Cr1 Mo1 O6 V2 in No. 146 by ML-r²SCAN+U and HSE06 → largest harvesting figure 2.98 GPa
LaMnB4 in Cmmm by ML-r2SCAN meta-GGA → lowest plasmon 17.3 eV
Co6Cu9Sn20Au5 in P21/c by ML-r2SCAN meta-GGA → interband ε2 (1.5 eV) 34.2
V5Ir4Rh in P4/mmm by ML-r2SCAN meta-GGA → elastic constant (C33) 434 GPa
Fe3 O6 Rb5 in No. 122 by ML-r²SCAN+U and HSE06 → ionic permittivity 7.1
Ir1 O3 Ra1 in No. 186 by ML-r2SCAN meta-GGA → wavelength (dip in reflectance) 577 nm
O5 Ti1 Y2 in No. 14, evaluated at temperature T = 300 K by ML-r2SCAN meta-GGA → frequency below which heat is carried (90%) 187 cm-1
Ta9 Te1 in No. 38 by ML-r²SCAN+D4 → volume 18.9 Å³/atom